Crystal & Functional & Remark & Barrier height ΦBn [eV] \\
\hline
AuGa/AlGaN2 (0001) Schottky junction & ML-r2SCAN with HSE06 band edges & this method failed a lab check & 1.7 \\